Estimates, from a fitted model

Columns: ML-estimated volume per atom [Å³]; ML-estimated Debye temperature [K]
Gd2CuSO6 = 12.46 358
KO2V = 13.84 439
Tm2CuMo2Cr2O14 = 13.18 374
SeCuAs2H2CO8 = 12.19 306
K2FeB6H2C5O2 = 12.23 499
B2CaEr2Se7 = 22.9 227
Mo4H4O5Br6 = 17.94 197
TlCd3As2Cl3 (Pbcm, #57) = 26.1 167
Cs2Mn3Cd3Te7 = 35.3 136
SiH11FeSe3S = 13.00 238
CeNiB4 = 10.35 609
GdAl4In2Ni = 19.27 316
Li3FeBrCl4O3 = 18.90 245
ErCrS4 (I4_122, #98) = 19.91 317
LiMnPHO5 = 9.73 506
KLuP6O17 = 13.34 417
Ga3SnN = 17.78 257
H7Li3MnNO5P = 9.38 436
SrZnAsF = 19.33 323
Si2S3F2 = 21.7 234
Al2As3H12N3O12 = 9.59 410
H9C4SBrO2 = 10.64 257
Li10S3Cl5 = 17.08 424
ErMg9Sb6P = 26.2 261
Rb4GeSb6 = 39.6 144
K3TbV2O8 (P-3m1, #164) = 16.47 338
TbSi3O5N9H2 = 13.85 385
Bi2Ru = 23.9 198
Nb2NiO5 = 11.45 454
RbIn3Se2O6F6 = 15.84 240
Rb2Ba2Al2AsO4Br9 = 29.2 157
PrMn2S5 = 19.94 307